| Compound | Space group | Theory | Hole mass (along c) [m_e] |
|---|---|---|---|
| Ti₂MgPtGa₂ | I4̄2d, no. 122 | ML-r²SCAN | 1.95 |
| calcium arsenide | P3̄m1, no. 164 | ML-r²SCAN+rVV10 | 0.122 |
| Zr₂FePdBi₂ | I4̄2d, no. 122 | ML-r²SCAN | 2.86 |
| Rb₂TiTe₃ | Cmcm, no. 63 | ML-r²SCAN+rVV10 | 0.244 |
| RbPaV2O8 | P-3m1 | ML-r²SCAN | 6.4 |
| Zn₂NiO₄ | P4₁22, no. 91 | ML-r²SCAN+U | 4.3 |
| CaMgSb₄O₁₂ | P4₂/mnm, no. 136 | ML-r²SCAN | 2.97 |
| SrLaNiGaO₅ | Cm, no. 8 | ML-r²SCAN | 0.96 |
| BaLa₂O₄ | P2₁/c, no. 14 | ML-r²SCAN | 4.0 |
| KRbY₂S₄ | P6̄m2, no. 187 | ML-r²SCAN+rVV10 | 6.4 |
| Ba₂Ra₂Sr₄CaF₁₈ | I4̄m2, no. 119 | ML-r²SCAN | 8.3 |
| plutonium tetrafluoride | P2₁/c, no. 14 | ML-r²SCAN+rVV10 | 17.0 |
| RbNaTiO3 | C2/c | ML-r²SCAN | 1.56 |
| Na₃Bi₃PaS₈ | R3̄m, no. 166 | ML-r²SCAN+rVV10 | 21.8 |
| K₂MgNp₃O₁₂ | Cm, no. 8 | ML-r²SCAN | 31 |
| Rb₂CoVSe₄ | Fddd, no. 70 | ML-r²SCAN+rVV10 | 12.1 |
| BaCuN | I4₁md, no. 109 | ML-r²SCAN+rVV10 | 1.54 |
| AgBiP₂Se₆ | P312, no. 149 | ML-r²SCAN | 1.49 |
| C₆H₅N₂KO₆ | C2, no. 5 | ML-r²SCAN+rVV10 | 4.0 |
| K₄VO₄F | Cc, no. 9 | ML-r²SCAN | 13.1 |
| CuB11S12O54 | P1 | ML-r²SCAN+rVV10 | 13.7 |
| Na2CuCrF7 | Imma | ML-r²SCAN+U | 9.1 |
| LiCuSc2Te4 | I-4 | ML-r²SCAN+rVV10 | 1.16 |
| Cs2RbNa6Ga3S9 | P-1 | ML-r²SCAN+rVV10 | 2.82 |
| AgNiCo₂F₈ | Amm2, no. 38 | ML-r²SCAN+U | 7.4 |
| Ba₃SrTe₂O₂ | Cmc2₁, no. 36 | ML-r²SCAN+rVV10 | 1.69 |
| Ca₄NpPaTl₆Se₁₂ | I4̄2m, no. 121 | ML-r²SCAN+rVV10 | 1.17 |
| RbKAu₂Se₂ | C222, no. 21 | ML-r²SCAN+rVV10 | 1.16 |
| Gd₂MgZrO₆ | R3̄, no. 148 | ML-r²SCAN | 1.36 |
| NaCaGa₃P₄ | P222₁, no. 17 | ML-r²SCAN | 1.24 |
| Na₂In₂Te₃S | C2, no. 5 | ML-r²SCAN+rVV10 | 0.54 |
| CaGa₂As₂ | R3̄m, no. 166 | ML-r²SCAN+rVV10 | 0.092 |